A fitted model's guesses:

Task: estimate the ML-r²SCAN+rVV10 with HSE06 band edges result for Se on the Co site (SeCo) in BiCoSe (space group P213, #198) (in the growth that favours it most) (remark: further charges may be stable).
Answer: E_form (EF at midgap) 2.0 eV

Task: estimate the ML-r²SCAN+rVV10 with HSE06 band edges result for the Td-MoTe2/1L MoSi2N4 junction (remark: this method failed a lab check).
Answer: Schottky barrier to the conduction band 1.0 eV